These calculated values have been blurred a little, so none is exact.

Applied to the BaS₃(100)/ZnF₂(110) interface, approximate r²SCAN+rVV10 with HSE06 band edges gives the VBM of the film relative to the substrate as about 2.91 eV.
In the approximate dielectric-dependent hybrid+SOC description of the β-Al₁.₂₅Ga₀.₇₅O₃/β-Al₁.₅Ga₀.₅O₃ heterojunction, pseudomorphic on β-Al₁.₅Ga₀.₅O₃(001), the CBM of the second layer relative to the first layer is about 0.31 eV.
What does approximate r²SCAN+rVV10 with HSE06 band edges give for the p-type Schottky barrier height of a FePt(101)/La₂SiO₅(010) stack (remark: this method failed a lab check: a barrier's change between two metals on one substrate)? 3.7 eV.
The approximate DFT-HSE06 number for the binding energy of the complex for neutral pair from neutral constituents (positive means attraction) of a pair made of a chlorine atom occupying a sulfur lattice site and a rhenium atom occupying a tungsten lattice site (Cl_S–Re_W) in 2H-WS₂ (P6₃/mmc, #194) (remark: the donor level of Re_W is probably too deep) is 0.7 eV.
We consider a pair made of a vacant aluminum site and a vacant arsenic site (Va_Al–Va_As) in AlAs (remark: v_Al(+1) can rearrange into a lower defect; v_Al can rearrange into a lower defect), for which the approximate DFT-HSE06 binding energy of the complex for Fermi energy at the valence band edge (positive means attraction) is about 1.97 eV.
In the case of largely disordered NbY on top of amorphous Al₂O₃, with 4.5 interfacial O atoms per nm² (remark: a learned potential made the glass), the rigid work of separation from approximate DFT-r2SCAN is about 3.26 J/m^2.
If approximate DFT-HSE06 is used for the N-for-As or N-for-P substitution at the heterointerface of In₀.₅Al₀.₅As on (001)-oriented InP (1.43×10¹⁴ per cm²), the resulting E(dopant in In₀.₅Al₀.₅As) − E(dopant in InP) is -0.51 eV.
The segregation energy per point defect obtained with approximate DFT-r2SCAN for a Σ9(114) boundary in copper with sulfur substituting for the host atom at the large-volume site is about -0.2 eV.
The ε(1+/0) − E_v for P on Si's site next to a vacancy of Si in 4H-SiC (P63mc) (remark: P_Si–v_Si(+1) can rearrange into a lower defect; P_Si–v_Si can rearrange into a lower defect), according to approximate DFT-r2SCAN, is 0.70 eV.
For antimony substituted for nitrogen at the interface of In₀.₂₅Ga₀.₇₅N grown on GaN(0001) (0.71×10¹⁴ per cm²), the segregation energy from bulk GaN at the approximate DFT-r2SCAN level of theory is about -0.8 eV.
Method: approximate DFT-r2SCAN; property: ε(2+/1+) − E_v; structure: Ag on Zn's site next to Sn on Zn's site in wurtzite ZnO (P63mc); value: 0.10 eV.
For the In₀.₀₆₂₅Ga₀.₉₃₇₅N/Al₀.₄₃₇₅Ga₀.₅₆₂₅N heterojunction, pseudomorphic on GaN(0001), we find the approximate HSE06+SOC CBM of the second layer relative to the first layer to be about 0.69 eV.
In the approximate DFT-HSE06 description of a pair made of a beryllium atom occupying a gallium lattice site and a silicon atom occupying a gallium lattice site (Be_Ga–Si_Ga) in GaN, the binding energy of the complex for neutral pair from neutral constituents (positive means attraction) is about 3.4 eV.
For Ir solute in Mo at 550 K, we find the approximate DFT-r2SCAN ΔE_seg (deepest site) to be -1.71 eV.
